compound & space group & system & theory & remark & result \\
\hline
Sr2Cu2CoGaO7 & Ima2 & - & ML-r²SCAN+U shifted to the HSE06 gap & - & long-wavelength birefringence 0.230 \\
ordered GaGeSe$_{0.5}$S$_{0.5}$ & R3m & - & ML-r²SCAN+D4 & - & theoretical density 4.63 g/cm3 \\
CaInO$_{4}$Rh & P2$_{1}$ & - & ML-r²SCAN & - & C13 109 GPa \\
CaSiP$_{2}$ & C2 & - & ML-r²SCAN shifted to the HSE06 gap & - & E$_{onset}$ (direct absorption, α = 1/μm) 2.33 eV \\
Zr$_{3}$InSb & Pm-3m & - & ML-r²SCAN & - & interband contribution to ε$_{2}$ at 3 eV 15.6 \\
Pb(111) on CoO-ended PtCoO2(01−11) (delafossite structure) & - & - & ML-r²SCAN+rVV10 & this method failed a lab check & contact angle 0 degrees \\
CuCdF4 & C2/c & at 300 K & ML-r²SCAN & - & 90% quantile of the κ$_{L}$-weighted phonon frequency distribution 194 cm⁻¹ \\
Pd$_{3}$GaAs$_{3}$ & P1 & - & ML-r²SCAN+rVV10 & - & magnetic moment 0.000 μ_B/atom \\
Ga$_{2}$MoN$_{5}$ & P321 & - & ML-r²SCAN & - & largest site-resolved magnetic moment 0.340 μB \\
CdBr$_{6}$ & P-1 & - & ML-r²SCAN+rVV10 shifted to the HSE06 gap & - & V$_{d}$ 6.6 \\
Mg$_{2}$AuSn & P4/mmm & - & ML-r²SCAN & - & plasmonic FOM (−Re ε/Im ε) at 633 nm 2.44 \\
PdRuO$_{4}$ & P2/c & neutral Va$_{\mathrm{O}}$ defect & ML-r²SCAN & - & change in net magnetic moment per vacancy 0.021 μB \\